Rough figures, taken from calculations and perturbed at random

- monoclinic Hf1 O4 Zr1 (Pc, #7), N(i) diffusion, ordered ferroelectric, q = -3: approximate r2SCAN [1 0 0] migration barrier 1.49 eV
- monoclinic Ga1 In1 O4 Zn1 (P2/m, #10), gallium-vacancy pair (Ga(Zn)–V(O)), chemically ordered alloy: approximate HSE06 E_b ((Ga(Zn)–V(O))^1+ from Ga(Zn)^1+ + V(O)^0, positive means attraction) -0.08 eV
- trigonal O2 Si1 (P3221, #154), H(i) diffusion, α-quartz, q = -1: approximate r2SCAN [0 0 1] migration barrier 0.33 eV
- monoclinic HfO2 (P21/c, #14), vacancy-hydrogen pair (V(O)–H(i)): approximate HSE06 trap depth E_c − E_t (1−/2−) 0.96 eV
- ZB GaAs, copper-silicon pair (Cu(Ga)–Si(As)): approximate HSE06 (remark: Cu_Ga–Si_As can rearrange into a lower defect) E_b ((Cu(Ga)–Si(As))^1- from Cu(Ga)^0 + Si(As)^1-, positive means attraction) 0.14 eV
- C-type Sc2O3, nitrogen-silicon pair (N(O)–Si(Sc)): approximate HSE06 trap level E_t − E_v (0/2−) 4.95 eV
- m-ZrO2, niobium-hydrogen pair (Nb(Zr)–H(i)): approximate HSE06 trap depth E_c − E_t (1−/2−) 0.7 eV
- cubic Cu2 O1 (Pn-3m, #224), F(i) diffusion, cuprite, q = -1: approximate r2SCAN (remark: The lowest form's or the saddle's largest moves, in the smaller cell and then in HSE06, add up to over 0.8 Å, so HSE06's value is less sure) migration barrier for 3D diffusion 0.18 eV
- sapphire (Al2O3), germanium-oxygen pair (Ge(Al)–O(i)): approximate HSE06 E_b (neutral defects, positive means attraction) 1.88 eV
- Y2O3 (Ia-3), Hf migration by the interstitial mechanism, bixbyite, charge +4: approximate HSE06 (remark: r2SCAN's barrier changed by -0.49 eV from the smaller supercell to the larger, so it may not be converged in the cell's size; In r2SCAN a form with the displaced host atom further from the guest, or the host further rearranged, lies up to 0.4 eV below the lowest compact form) migration barrier for 3D diffusion 1.37 eV
- 4H-SiC (P63mc), C on Si's site next to P on Si's site: approximate HSE06 E_b ((C(Si)–P(Si))^1+ from C(Si)^0 + P(Si)^1+, positive means attraction) 0.2 eV
- cubic diamond (C), boron-boron pair (B(C)–B(C)): approximate HSE06 trap level E_t − E_v (0/1−) 1.17 eV